Source of all values: a machine-learned model estimating the named method's output, not calculations or measurements. Some random noise has been added.

The minimum segregation energy (interface minus semiconductor interior, at the most favourable site) that ML-r2SCAN assigns to the Fe3Si/SiGe(110) heterointerface hosting the Hf interstitial (remark: an idealized interface) is about -2.7 eV.
The entry for O at a site normally held by Si with interstitial Cu as its nearest neighbour in Si records the ML-HSE06 neutral binding energy (referenced to the two isolated neutral defects, positive if pairing is favoured) as 1.38 eV.
If ML-r2SCAN+rVV10 is used for the Cr(110)/CaF2(111) (fluorite structure) junction incorporating 7.9e14 atoms/cm² of C (remark: this method failed a lab check: a work of adhesion's change between two substrates), the resulting relaxed work of adhesion is 0.5 J/m².
Modelling the TeSeV complex in germanium with ML-HSE06, one finds that the total binding energy (fully separated minus clustered, neutral charge states throughout) is 4.8 eV.
Turning to the 1NN complex of an extra Li atom between lattice sites with an interstitial O atom in CdTe (remark: all defects neutral), the ML-HSE06 pair binding energy amounts to 1.31 eV.
Here the relaxed work of separation (cost per unit area of detaching the film, with the impurity on the more favourable face) for an overlayer of Cr(110) on Ti-ended Mn5Si3-type Ti5Si3(0001) with 10.5 atoms of Si per square nanometre at the buried interface (remark: this method has passed no lab check, and failed one on pairs that react) is given by ML-r2SCAN+rVV10 as 3.21 J/m².
Turning to Mn at an interstitial site immediately neighbouring the Mn interstitial in SiGe, ordered as zinc blende (the real alloy is random), the ML-HSE06 pair dissociation energy (energy needed to split the neutral pair into isolated neutral defects) amounts to 1.4 eV.
We consider the Cu(111)/Ga2O3(100) (β-gallia structure) boundary decorated with Cl at 0.70 monolayer coverage (remark: not checked against measurements), for which the ML-r2SCAN work of separation (relaxed separated slabs minus the joined interface, per unit area, with the impurity on its preferred side) is 0.12 J/m².
Density functional theory with ML-HSE06 puts the pairing energy (isolated neutral defects minus neutral pair, positive if bound) for the nearest-neighbour configuration of Au on a host lattice site and one Mo atom in an interstitial position in germanium at 1.5 eV.
The ML-HSE06 functional places the pair dissociation energy (energy needed to split the neutral pair into isolated neutral defects) for a complex of the Mn_i defect and Fe on the Ge sublattice at nearest-neighbour separation in SiGe, ordered as zinc blende (the real alloy is random) at about 2.0 eV.
With the ML-r2SCAN functional, the relaxed separation work for the interface between Ag(111) and TiSi2(111) (C49 structure) containing H at 0.86 monolayer coverage (remark: not checked against measurements) works out to 0.69 J/m2.
System: germanium containing Cu at an interstitial site attached to a vacancy decorated with two Si on adjacent substitutional sites (remark: all defects neutral); functional: ML-HSE06; incremental interstitial binding energy: 4.1 eV.
Note on one Cu atom in an interstitial position at the interface of VSi2 on Ge(111) (remark: an idealized interface): bulk-to-interface transfer energy (dopant energy at the best interface site minus that in the semiconductor) with ML-r2SCAN is -1.6 eV.
